Values estimated by a neural network for materials that may not exist (not simulated directly)

When silver bismuth sulphide (AgBiS2) in P-4m2 (for T = 300 K) is calculated with ML-r²SCAN+rVV10, the phonon frequency below which 50% of the heat is carried is 36.4 1/cm.
When BaMnO6Si2 in C2/c (for T = 300 K) is calculated with ML-r²SCAN+U, the phonon frequency below which 50% of the heat is carried is 66.1 1/cm.
When barium gallium ruthenium oxide (Ba4GaRuO8) in Cmmm (for T = 300 K) is calculated with ML-r²SCAN+U, the phonon frequency below which 50% of the heat is carried is 52.6 1/cm.
When BaCd2F12SrZn2 in P312 (for T = 300 K) is calculated with ML-r²SCAN+U, the phonon frequency below which 50% of the heat is carried is 36.6 1/cm.
We ran ML-DFT (r2SCAN) on CuMnZrO4 in P-6m2 (at 300 K) and found that its phonon frequency below which 50% of the heat is carried is 57.6 1/cm.
When BeSiAs2 in P-4m2 (at 300 K) is calculated with ML-r²SCAN+rVV10, the phonon frequency below which 50% of the heat is carried is 95 1/cm.
When CoGeO2 in P1 (for T = 300 K) is calculated with ML-r²SCAN+U, the phonon frequency below which 50% of the heat is carried is 48.6 1/cm.
When EuNaS4Si in P2_1 (for T = 300 K) is calculated with ML-DFT (r2SCAN), the phonon frequency below which 50% of the heat is carried is 30.6 1/cm.
When CoF2O8P2V in P-1 (for T = 300 K) is calculated with ML-r²SCAN+U, the phonon frequency below which 50% of the heat is carried is 75.1 1/cm.
We ran ML-DFT (r2SCAN) on barium silver bromide (BaAgBr5) in Immm (for T = 300 K) and found that its phonon frequency below which 50% of the heat is carried is 28.9 1/cm.
When CaClO3SmZn in P4/nmm (for T = 300 K) is calculated with ML-DFT (r2SCAN), the phonon frequency below which 50% of the heat is carried is 70.3 1/cm.
We ran ML-DFT (r2SCAN) on Ag2B5CsO15Zn6 in C2 (for T = 300 K) and found that its phonon frequency below which 50% of the heat is carried is 40.4 1/cm.
We ran ML-DFT (r2SCAN) on Cd2O8Si3 in C2/m (for T = 300 K) and found that its phonon frequency below which 50% of the heat is carried is 71.7 1/cm.
We ran ML-DFT (r2SCAN) on magnesium hafnium tin nitride (Mg2HfSnN4) in Cmc2_1 (for T = 300 K) and found that its phonon frequency below which 50% of the heat is carried is 67.1 1/cm.
When ReSSb in P2_1/c (for T = 300 K) is calculated with ML-DFT (r2SCAN), the phonon frequency below which 50% of the heat is carried is 60.6 1/cm.
When yttrium niobium selenide (YNbSe4) in C2/c (for T = 300 K) is calculated with ML-DFT (r2SCAN), the phonon frequency below which 50% of the heat is carried is 34.8 1/cm.
We ran ML-r²SCAN+U on magnesium manganese iron sulfide (Mg3Mn2Fe3S10) in Cmcm (for T = 300 K) and found that its phonon frequency below which 50% of the heat is carried is 44.2 1/cm.
We ran ML-DFT (r2SCAN) on N2O3Ti3 in Cmc2_1 (for T = 300 K) and found that its phonon frequency below which 50% of the heat is carried is 76.4 1/cm.
We ran ML-DFT (r2SCAN) on beryllium phosphide (BeP4) in C2/c (for T = 300 K) and found that its phonon frequency below which 50% of the heat is carried is 100 1/cm.
We ran ML-r²SCAN+U+rVV10 on rubidium thallium uranium chloride (RbTlUCl6) in P2_12_12 (for T = 300 K) and found that its phonon frequency below which 50% of the heat is carried is 18.6 1/cm.
When potassium manganese sulfide (K2Mn3S4) in P2/c (for T = 300 K) is calculated with ML-DFT (r2SCAN), the phonon frequency below which 50% of the heat is carried is 41.4 1/cm.
When Sr2BeAsN in P21/m (at 300 K) is calculated with ML-r²SCAN+rVV10, the phonon frequency below which 50% of the heat is carried is 58.4 1/cm.
We ran ML-r²SCAN+U on barium manganese platinum oxide (Ba2MnPtO6) in P-3m1 (for T = 300 K) and found that its phonon frequency below which 50% of the heat is carried is 90 1/cm.
When AgCuNa10O4Te2 in P4/mmm (for T = 300 K) is calculated with ML-DFT (r2SCAN), the phonon frequency below which 50% of the heat is carried is 43.5 1/cm.